Surrogate-model predictions

{"compound": "monoclinic HfO2", "space_group": "P21/c", "system": "La on Hf's site next to interstitial N", "method": "surrogate HSE06", "remark": "shallow levels aren't counted", "location of ε(+2/+1) above the valence band edge [eV]": 1.24}
{"compound": "monoclinic ZrO2", "system": "nearest-neighbor pair of gallium at a zirconium site and gallium at an oxygen site", "method": "surrogate HSE06", "charge-conserving binding energy for Ga_O(0) + Ga_Zr(-1) → Ga_O–Ga_Zr(-1) [eV]": 1.46}
{"compound": "wurtzite AlN", "system": "As on Al's site next to Sc on Al's site", "method": "estimated HSE06", "binding energy (positive if they attract) (As_Al(+1) + Sc_Al(0) → As_Al–Sc_Al(+1)) [eV]": 0.21}
{"compound": "3C-SiC", "system": "Si vacancy beside a Cl_C substitution", "method": "ML-estimated HSE06", "remark": "shallow levels aren't counted", "position of the +1/0 level above the VBM [eV]": 1.61}
{"compound": "Al2O3", "space_group": "C2/m", "system": "interstitial Co diffusion, θ-phase, charge +2", "method": "surrogate r2SCAN", "migration barrier [eV]": 0.44}
{"compound": "zinc-blende GaAs", "system": "F on As's site next to Si on As's site", "method": "estimated HSE06", "remark": "shallow levels aren't counted", "transition level above valence band (+1/-1) [eV]": 0.96}